ML estimates for materials that may not exist (not calculations)

Q: What does ML-r2SCAN give for a neutral Sn vacancy (VSn) in monoclinic SnBaO<sub>3</sub> in No. 15 (Sn-rich)?
A: The formation enthalpy is 8.68 eV.

Task: estimate the ML-r2SCAN+U+rVV10 result for monoclinic MnCuBr<sub>5</sub> in No. 15.
Answer: plasma energy 1.41 eV

Q: What does ML-r2SCAN give for glassy Ti<sub>0.44</sub>N<sub>0.35</sub>Nb<sub>0.21</sub> (remark: a learned potential made the glass)?
A: The ΔE<sub>form</sub> is -1.05 eV/atom.

Q: What does ML-r2SCAN+rVV10 give for monoclinic Ga<sub>2</sub>Bi<sub>5</sub>O<sub>12</sub>(13-2) surface in No. 12?
A: The vacuum work function is 5.55 eV.

Task: estimate the ML-LDA result for the (100) surface of Y6B2Sb in C2/m.
Answer: vacuum work function 3.38 eV

Task: estimate the ML-r2SCAN+rVV10 result for monoclinic La<sub>2</sub>O<sub>2</sub>Se(31-1) surface in No. 15 (from the bulk band edges).
Answer: E<sub>vac</sub> − E<sub>VBM</sub> 4.83 eV

Task: estimate the ML-r2SCAN result for tetragonal Ga<sub>3</sub>Ag<sub>4</sub>CaIn<sub>2</sub> in No. 115.
Answer: estimated energy band gap 0.00 eV

Q: What does ML-r2SCAN+rVV10 give for the (10-1) surface of TeMo4O14 in P21/c?
A: The surface energy is 0.38 J/m².